Estimates, from a fitted model

For each compound: ML-estimated highest phonon frequency [cm⁻¹]; ML-estimated average volume per atom [Å³]; ML-estimated thermal conductivity [W/(m K)]; ML-estimated bulk modulus [GPa]; ML-estimated formation energy [eV/at.]
Ga50N2: 370 18.8 26.7 62 -0.03
LaP0.3As0.7O4: 950 13.3 3.54 133 -2.92
LiZnSO4F: 1300 11.1 1.94 62 -2.07
V2O2.99N0.01: 660 9.9 6.3 188 -2.54
Mn0.96Rh0.04Si: 450 11.9 6.7 169 -0.37
InCd2Li4Cl11: 360 23 0.83 24.1 -1.66
RhN3: 1300 9.8 37.2 169 0.46
BaO3W: 550 13.4 42.8 189 -2.59